* N24H20BNa (I-42m): ML-r²SCAN+rVV10 m_e* 4 m₀
* barium cadmium sulfide (Ba2CdS3) (Pnma): ML-r²SCAN+rVV10 ΔE_f -1.9 eV atom⁻¹
* TaCuPPbO8 (Pm): ML-hybrid DFT (HSE06) predicted energy band gap 2.8 eV
* K2NaEu3Nb6O18 (P63/mmc): ML-DFT (r2SCAN) predicted energy band gap 0.0 eV
* Ba-Ca-Ag-Bi compound BaCaAg6Bi4 (Immm): ML-DFT (r2SCAN) intraband plasma frequency 2.9 eV
* Pb3ZrTi2O9 (Pmm2), Nb on Zr's site: ML-r²SCAN with HSE06 band edges (remark: further charges may be stable) (0/−) charge transition level above the VBM 3.1 eV
* yttrium silicide (YSi2) (Cmcm), neutral Y vacancy, Y-rich limit: ML-DFT (r2SCAN) defect formation energy 4.0 eV
* BaBiRuO6 (P312): ML-DFT (r2SCAN) effective mass (holes) 8 m₀
* copper beryllium germanide (Cu29Be3Ge4) (Cm): ML-DFT (r2SCAN) modulus of rigidity 51 GPa
* RbBaNbO4 (P212121), at 300 K: ML-DFT (r2SCAN) lattice contribution to thermal conductivity in the isotopically pure limit 0.9 W/(m·K)
* Mn2NiO4 (C2/c), neutral O vacancy, O-rich: ML-DFT (r2SCAN) defect formation energy 3.7 eV
* calcium magnesium oxide (CaMgO2) (P3121): ML-HSEsol electronic contribution to the dielectric constant 2.9
* Ti-Co-Ni compound Ti3CoNi2 (P-3m1): ML-DFT (r2SCAN) intraband plasma frequency 3.2 eV
* Hf0.66Si0.19Zr0.15O2 glass: ML-r²SCAN with HSE06's shift (remark: a learned potential made the glass; this method failed a lab check) predicted E_Tauc 5.5 eV
* lutetium gallium oxide (LuGa3O6) (Amm2), (111) slab: ML-DFT (r2SCAN) ionisation energy 6.7 eV
* C14H28N2O8 (P-1): ML-hybrid DFT (HSE06) predicted energy band gap 6.1 eV